A fitted model's guesses for real and hypothetical materials (not first-principles results)

ML-r2SCAN run on V2Zn3O12 (Pbcn), neutral O-site vacancy (v_O), O-rich limit finished: E_f = 0.31 eV